Properties predicted by machine learning for known or invented materials (not calculations).

With ML-r2SCAN+rVV10 shifted to the HSE06 gap, we obtain for Ba₄GeSe₅ in No. 79 a real part of the refractive index at 589 nm with the electric field perpendicular to c of 2.57.

With ML-r2SCAN+rVV10, we obtain for Y12Te4IrS4O in P3m1 a cohesive energy per atom of 5.68 eV/atom.

With ML-r2SCAN+rVV10, we obtain for RbGdSeO in No. 160 a hole eff. mass (ab plane) of 0.74 m₀.

With ML-r2SCAN+rVV10 shifted to the HSE06 gap, we obtain for C₁₀H₁₆Br₂N₄O₈ in No. 2 a birefringence Δn at long wavelengths of 0.229.

Calculations on Ca2Mg2Ti3GeO12 in P21/c (at 300 K) with ML-r2SCAN yield a percentage of lattice thermal conductivity from wave-like tunnelling of 22.5.

Calculations on Ba24Sr8Mg3Fe in C2/m with ML-r2SCAN yield a lowest volume plasmon energy Ep of 6.5 eV.

With ML-r2SCAN+rVV10, we obtain for the Fm3̄m RbF (100)/P3₁21 B₂O₃ (011̄1) interface an interfacial dipole shift of -1.61 eV.

With ML-r2SCAN+U, we obtain for Cu2MnZr3(PO4)6 in P1 a magnetization M of 0.078 μB per atom.

With ML-HSE06, we obtain for AuNp₂(PO₄)₃ in No. 167 a ρ_calc of 5.13 g/cm³.

With ML-r2SCAN shifted to the HSE06 gap, we obtain for CaY₂HfSe₆ in No. 15 a birefringence Δn at long wavelengths of 0.104.

With ML-r2SCAN+rVV10, we obtain for Ru₅H₆O₇Pa in No. 4 a formation enthalpy with spin-orbit coupling of -1.08 eV/atom.

With ML-r2SCAN, we obtain for Hf₂PtCu₃ in No. 99 a largest principal value of ωp of 3.91 eV.